Predictions of a model fitted to DFT for known or invented materials (not simulated directly)

compound	symmetry	functional	result
KSc$_{5}$S$_{8}$ (100) surface	C2/m, #12	ML-r²SCAN	ionization potential 5.39 eV
ZrAl$_{10}$Fe$_{2}$Co$_{3}$	Pmma, #51	ML-r²SCAN	formation energy -0.38 eV per atom